Estimates for ideal, clean interfaces

Fm3̄m LaN(100) deposited on Fm3̄m CaS(100) by surrogate r²SCAN+rVV10 -> work of separation 0.52 J/m²
Fd-3m LaNi2(111) on I4/mmm Sr4As2O(110) by surrogate r²SCAN+rVV10 (remark: this method failed a lab check: work of separation) -> work of separation 1.09 J/m²
Pm3̄m BaSnO₃(100) deposited on F4̄3m CdSe(100) by surrogate r²SCAN+rVV10 -> work of separation 1.3 J/m²
Pm3̄n Nb₃Sn(110) deposited on Fd3̄m LuRh₂(100) by surrogate r²SCAN+rVV10 -> work of separation 4.82 J/m²